Within ML-r2SCAN shifted to the HSE06 gap, Tl2UTe2H8 (P-1) is found to have a lowest photon energy with direct absorption coefficient α_dir ≥ 1 μm⁻¹ of 2.18 eV.

Within ML-r2SCAN+U shifted to the HSE06 gap, Ca2ScInO6 (R3) is found to have a lowest photon energy with direct absorption coefficient α_dir ≥ 1 μm⁻¹ of 4.04 eV.

Within ML-r2SCAN+rVV10 shifted to the HSE06 gap, Nd₂(XeF₂)₅(AsF₆)₆ (No. 12) is found to have a lowest photon energy with direct absorption coefficient α_dir ≥ 1 μm⁻¹ of 5.40 eV.

Within ML-r2SCAN shifted to the HSE06 gap, Sr₁₅AcBiHf₁₅O₄₈ (No. 1) is found to have a lowest photon energy with direct absorption coefficient α_dir ≥ 1 μm⁻¹ of 5.03 eV.

Within ML-r2SCAN shifted to the HSE06 gap + spin-orbit coupling, SrMgBiH (No. 156) is found to have a lowest photon energy with direct absorption coefficient α_dir ≥ 1 μm⁻¹ of 1.90 eV.

Within ML-r2SCAN+U shifted to the HSE06 gap, Ba₃Cu₂O₅ (No. 71) is found to have a lowest photon energy with direct absorption coefficient α_dir ≥ 1 μm⁻¹ of 2.73 eV.

Li₆Cu₃(BO₃)₄ (No. 2) was studied in ML-r2SCAN shifted to the HSE06 gap, where its lowest photon energy with direct absorption coefficient α_dir ≥ 1 μm⁻¹ equals 4.10 eV.

Within ML-r2SCAN shifted to the HSE06 gap, BiLaO₃ (No. 148) is found to have a lowest photon energy with direct absorption coefficient α_dir ≥ 1 μm⁻¹ of 4.23 eV.

Li₃Y₄GeSe₃O₆ (No. 1) was studied in ML-r2SCAN shifted to the HSE06 gap, where its lowest photon energy with direct absorption coefficient α_dir ≥ 1 μm⁻¹ equals 2.40 eV.

Within ML-r2SCAN+rVV10 shifted to the HSE06 gap, Na₂Rh₂US₆ (No. 12) is found to have a lowest photon energy with direct absorption coefficient α_dir ≥ 1 μm⁻¹ of 1.96 eV.

Na₂Cs₁₄Zr₃O₁₄ (No. 14) was studied in ML-r2SCAN shifted to the HSE06 gap, where its lowest photon energy with direct absorption coefficient α_dir ≥ 1 μm⁻¹ equals 4.33 eV.

Cs₂CdVLa₆ (No. 12) was studied in ML-r2SCAN+U+rVV10 shifted to the HSE06 gap, where its lowest photon energy with direct absorption coefficient α_dir ≥ 1 μm⁻¹ equals 0.86 eV.

Pb₂SiO₄ (No. 11) was studied in ML-r2SCAN shifted to the HSE06 gap, where its lowest photon energy with direct absorption coefficient α_dir ≥ 1 μm⁻¹ equals 4.03 eV.

LiBaN (No. 131) was studied in ML-r2SCAN shifted to the HSE06 gap, where its lowest photon energy with direct absorption coefficient α_dir ≥ 1 μm⁻¹ equals 1.19 eV.

Within ML-r2SCAN shifted to the HSE06 gap, NaSr3OsO6 (R-3c) is found to have a lowest photon energy with direct absorption coefficient α_dir ≥ 1 μm⁻¹ of 2.91 eV.

C₃H₁₄FSi₂InN₂O₇ (No. 2) was studied in ML-r2SCAN+rVV10 shifted to the HSE06 gap, where its lowest photon energy with direct absorption coefficient α_dir ≥ 1 μm⁻¹ equals 6.61 eV.